Approximate values from a learned model for known or invented materials (not first-principles results).

[ML-DFT-r2SCAN] Y2SeSF2 in P4mm: vibrational Helmholtz energy A_vib at 600 K = -118 meV per atom
[ML-r2SCAN+rVV10] sodium manganese scandium selenide (NaMn₂ScSe₄) in I4̄2m, #121: vibrational Helmholtz energy A_vib at 600 K = -184 meV per atom
[ML-DFT-r2SCAN] ScCsSeS in P3m1, #156: vibrational Helmholtz energy A_vib at 600 K = -190 meV per atom
[ML-DFT-r2SCAN] strontium rhodium silicide (SrRhSi) in P6₃/mmc, #194: vibrational Helmholtz energy A_vib at 600 K = -162 meV per atom
[ML-DFT-r2SCAN] hibonite (CA6): vibrational Helmholtz energy A_vib at 600 K = 15 meV per atom
[ML-DFT-r2SCAN] sodium neodymium osmium oxide (NaNd₂OsO₆) in P2₁/c, #14: vibrational Helmholtz energy A_vib at 600 K = -66 meV per atom
[ML-r2SCAN+U] Li₂AlFeGe₂O₈ in C2/m, #12: vibrational Helmholtz energy A_vib at 600 K = -12 meV per atom
[ML-r2SCAN+rVV10] copper molybdenum rhodium fluoride (CuMoRhF₁₂) in P1̄, #2: vibrational Helmholtz energy A_vib at 600 K = -78 meV per atom
[ML-r2SCAN+U] Ac₂MnNi₃H₂O₉ in P2₁, #4: vibrational Helmholtz energy A_vib at 600 K = -25 meV per atom
[ML-DFT-r2SCAN] Ca(GaF4)3 in P63/m: vibrational Helmholtz energy A_vib at 600 K = -95 meV per atom
[ML-r2SCAN+U] intermetallic CrReY₄ in C2/m, #12: vibrational Helmholtz energy A_vib at 600 K = -195 meV per atom
[ML-r2SCAN+U] Fe₂Te₂IrO₈ in P6₃mc, #186: vibrational Helmholtz energy A_vib at 600 K = -59 meV per atom